## La14H34Br4O4 (P-1)
ML-r²SCAN results
r2SCAN gap without the coupling: 2.6 eV

## Ag4LiCs7Te4 (P-1)
ML-r²SCAN results
r2SCAN gap without the coupling: 1.6 eV

## PbCa6S8 (Fm-3m)
ML-r²SCAN results
r2SCAN gap without the coupling: 1.0 eV

## ZnPtSeO6 (P42nm)
ML-r²SCAN results
r2SCAN gap without the coupling: 0.6 eV

## Ag6Y2GeS7 (P-31m)
ML-r²SCAN results
r2SCAN gap without the coupling: 1.4 eV

## CuLaSe2 (P2/m)
ML-r²SCAN results
r2SCAN gap without the coupling: 1.2 eV

## Cs4(H3AsO4)(HSO4)2(SO4) (P-1)
ML-r²SCAN results
r2SCAN gap without the coupling: 5.2 eV

## BaHfAs2O8 (C2/m)
ML-r²SCAN results
r2SCAN gap without the coupling: 4.8 eV

## Ti2Ce2CaO9 (Pccn)
ML-r²SCAN results
r2SCAN gap without the coupling: 2.1 eV

## Ba3N2 (P41212)
ML-r²SCAN results
r2SCAN gap without the coupling: 0.8 eV

## GaSr3CNCl2 (Pnma)
ML-r²SCAN results
r2SCAN gap without the coupling: 1.7 eV

## Zr2NpBa3O9 (Cmm2)
ML-r²SCAN results
r2SCAN gap without the coupling: 1.7 eV

## BaNaAgBr4 (P2_1/m)
ML-r²SCAN results
r2SCAN gap without the coupling: 3.5 eV

## HfGeO4 (hafnium germanate) (Cmmm)
ML-r²SCAN results
r2SCAN gap without the coupling: 2.8 eV

## ZrCu3O5 (P2_1/c)
ML-r²SCAN results
r2SCAN gap without the coupling: 0.8 eV

## BOF (boron fluoride oxide) (P4/nmm)
ML-r²SCAN results
r2SCAN gap without the coupling: 8.0 eV